Machine-learning estimates, not calculations

compound, functional, remark, work of separation [J/m²]
CuInSe2(101) with a Ta2B(101) overlayer, surrogate r2SCAN+rVV10, this method failed a lab check: work of separation, 2.7
NaRhO2(0001) with a PtSi(101) overlayer, surrogate r2SCAN+rVV10, this method failed a lab check: work of separation, 1
BaSnF6(11-20) with a Rh(100) overlayer, surrogate r2SCAN+rVV10, this method failed a lab check: work of separation, 0.5
NbAs(103) with a Zr3Si(110) overlayer, surrogate r2SCAN+rVV10, -, 3.4
cubic CdSe(110) with a TiPtGe(110) overlayer, surrogate r2SCAN+rVV10, -, 1.9
Ag(100) with a WB(001) overlayer, surrogate r2SCAN+rVV10, -, 2.5
BiOCl(001) with a Ti(10-10) overlayer, surrogate r2SCAN+rVV10, this method failed a lab check: work of separation, 1.8
SiC2N4(110) with a Ru2Si(010) overlayer, surrogate r2SCAN+rVV10, this method failed a lab check: work of separation, 0.8